Wherever a method is named below, the value is a machine-learned estimate of what it would give, not a calculation or measurement. Some random noise has been added.

Going by surrogate r2SCAN meta-GGA, the impurity-modified work of separation for the interface between Ir(001) and Al2O3(0001) (corundum structure) containing 5.1e14 N atoms per square centimetre (remark: not checked against measurements) should be 0.80 J m-2.
Surrogate HSE06 hybrid DFT | an added Li atom on top of the layer and an adsorbed Mo atom side by side in ML WS2 | binding energy (cost of moving the two defects far apart, all species neutral) | 0.2 eV
Note on substitutional Ga on the Si site at the junction of ZrW2 and Si(001) (remark: an idealized interface): interface segregation energy (lowest-energy interface site minus semiconductor bulk site) with surrogate r2SCAN meta-GGA is -1.0 eV.
Surrogate r2SCAN meta-GGA | Os(0001) in contact with ReB2(11-20) (rhenium diboride type) across an interface containing B at 10.7 atoms per nm² (remark: not checked against measurements) | interfacial work of separation | about 4.27 J m-2
The predicted work of adhesion (energy per area to part the interface into relaxed surfaces, leaving the impurity where the energy is lower) for the In(101)/ZrC(001) (rock salt type) stack with N at an areal density of 5.4 nm^-2 between the layers (remark: this method has passed no lab check, and failed one on pairs that react), using surrogate r2SCAN+rVV10, is about 1.1 J m-2.
The entry for N at a site normally held by Ge at the interface of Ge(001) with an overlayer of amorphous SiO2 (remark: an idealized interface; a learned potential made the glass) records the surrogate r2SCAN meta-GGA minimum segregation energy (interface minus semiconductor interior, at the most favourable site) as -1.6 eV.
Evaluating the complex binding energy (positive = bound) for neutral pair from neutral constituents for the Pt_Si-Vac_Si complex in beta-N4Si3 with surrogate HSE06 hybrid DFT gives 3.1 eV.
If surrogate HSE06 hybrid DFT is used for a pair made of a nitrogen interstitial and a cobalt interstitial in diamond-cubic Ge (Fd-3m), the resulting binding energy (positive if they attract) (between neutral defects) is 2.10 eV.
Density functional theory with surrogate HSE06 hybrid DFT puts the association energy for neutral defects (positive if bound) for N_{i}-S_{O} in cuprite Cu2O at 0.69 eV.
As for the RuAl(110)/Re-ended ReB2(0001) (rhenium diboride type) stack with 2.9 Cl atoms per square nanometre between the layers (remark: not checked against measurements), the relaxed work of separation (cost per unit area of detaching the film, with the impurity on the more favourable face) with surrogate r2SCAN meta-GGA comes out at about 1.6 J m-2.
When the Be_Si substitutional defect at an interface site in the amorphous Lu0.8Ti0.2O1.6/Si(001) stack (remark: an idealized interface; a learned potential made the glass) is treated with surrogate r2SCAN meta-GGA, the interfacial segregation energy (energy at the preferred interface site, taking the semiconductor interior as zero) is -0.8 eV.
